Estimates for ideal, clean interfaces

Q: What does ML-estimated r²SCAN+rVV10 give for Pnma Cr3C2(100) on P6/mmm ScB2(0001)?
A: The work of interfacial separation is 5.8 J/m^2.

Task: estimate the ML-estimated r²SCAN+rVV10 result for CaGe₂O₅(010) [P1̄] with a MgPd(110) [Pm3̄m] overlayer (remark: this method failed a lab check: work of separation).
Answer: work of interfacial separation 0.9 J/m^2

Q: What does ML-estimated r²SCAN+rVV10 give for Ba₂ZnN₂(101) [I4/mmm] with a Ta₄N₅(100) [I4/m] overlayer (remark: this method failed a lab check: work of separation)?
A: The work of interfacial separation is 2.3 J/m^2.

Task: estimate the ML-estimated r²SCAN+rVV10 result for Pm-3m Ni3Si(100) on I-42m NiSi3P4(100) (remark: this method failed a lab check: work of separation).
Answer: work of interfacial separation 3.8 J/m^2

Q: What does ML-estimated r²SCAN+rVV10 give for HfPdSn(110) [F4̄3m] with a Nb₃B₂(110) [P4/mbm] overlayer (remark: this method failed a lab check: work of separation)?
A: The work of interfacial separation is 4 J/m^2.

Q: What does ML-estimated r²SCAN+rVV10 give for calcium iodide (0001) [P3̄m1] with a Sb₂AsS₂(201̄) [C2/m] overlayer?
A: The work of interfacial separation is 0.2 J/m^2.

Q: What does ML-estimated r²SCAN+rVV10 give for CoGa(110) [Pm3̄m] with a LaCuO₃(101̄4) [R3̄c] overlayer?
A: The work of interfacial separation is 2.3 J/m^2.

Task: estimate the ML-estimated r²SCAN+rVV10 result for IrGe(011) [Pnma] with a Mo₅Ge₃(101) [I4/mcm] overlayer.
Answer: work of interfacial separation 3.2 J/m^2

Q: What does ML-estimated r²SCAN+rVV10 give for P3121 GaPO4(0001) on Fd-3m Ge(100)?
A: The work of interfacial separation is 1.3 J/m^2.

Task: estimate the ML-estimated r²SCAN+rVV10 result for an aluminum(001)/V-terminated vanadium diboride (0001) stack (remark: this method has passed no lab check, and failed one on pairs that react).
Answer: work of separation (WoS) 4.3 J/m^2

Q: What does ML-estimated r²SCAN+rVV10 give for antimony triiodide (101̄1) [R3̄] with a molybdenum dioxide (101̄) [P2₁/c] overlayer (remark: this method failed a lab check: work of separation)?
A: The work of interfacial separation is 0.3 J/m^2.

Task: estimate the ML-estimated r²SCAN+rVV10 result for yttrium dititanate (100) [Fd3̄m] with a Ta₅B₆(010) [Cmmm] overlayer (remark: this method failed a lab check: work of separation).
Answer: work of interfacial separation 1.4 J/m^2

Q: What does ML-estimated r²SCAN+rVV10 give for Pa-3 SrN2O6(100) on P4/nmm SmSF(001)?
A: The work of interfacial separation is 0.3 J/m^2.

Task: estimate the ML-estimated r²SCAN+rVV10 result for bismuth(0001) [R3̄m] with a TiGa₃(001) [I4/mmm] overlayer.
Answer: work of interfacial separation 1.1 J/m^2

Q: What does ML-estimated r²SCAN+rVV10 give for CoPt(001) [P4/mmm] with a PdHg(111) [P4/mmm] overlayer?
A: The work of interfacial separation is 3.2 J/m^2.

Q: What does ML-estimated r²SCAN+rVV10 give for Fm-3m YH2(111) on Fm-3m LiI(111) (remark: this method failed a lab check: work of separation)?
A: The work of interfacial separation is 0.3 J/m^2.

Task: estimate the ML-estimated r²SCAN+rVV10 result for I41/amd CaCrO4(100) on R-3 SbI3(0001).
Answer: work of interfacial separation 0.3 J/m^2

Q: What does ML-estimated r²SCAN+rVV10 give for CuAu(001) [P4/mmm] with an aluminum(111) [Fm3̄m] overlayer?
A: The work of interfacial separation is 3.1 J/m^2.

Q: What does ML-estimated r²SCAN+rVV10 give for Au(001) on Sr-ended SrSnO3(010) (orthorhombic perovskite structure) (remark: this method failed a lab check: a work of adhesion's change between two substrates)?
A: The work of separation (WoS) is 1 J/m^2.

Task: estimate the ML-estimated r²SCAN+rVV10 result for thallium indium disulfide (101̄0) [P6₃/mmc] with an Ag₃Sn(001) [Pmmn] overlayer (remark: this method failed a lab check: work of separation).
Answer: work of interfacial separation 0.5 J/m^2

Q: What does ML-estimated r²SCAN+rVV10 give for F-43m SiC(111)B on P-3m1 CaI2(0001)?
A: The work of interfacial separation is 0.3 J/m^2.

Q: What does ML-estimated r²SCAN+rVV10 give for aluminum arsenide (110) [F4̄3m] with a barium hexafluoronickelate(IV) (112̄0) [R3̄m] overlayer?
A: The work of interfacial separation is 2.1 J/m^2.

Q: What does ML-estimated r²SCAN+rVV10 give for tin tungstate (010) [Pnna] with a calcium carbonate (101̄1) [R3̄c] overlayer?
A: The work of interfacial separation is 0.6 J/m^2.

Q: What does ML-estimated r²SCAN+rVV10 give for rubidium hydride (100) [Fm3̄m] with a Cu₃Au(100) [Pm3̄m] overlayer (remark: this method failed a lab check: work of separation)?
A: The work of interfacial separation is 1 J/m^2.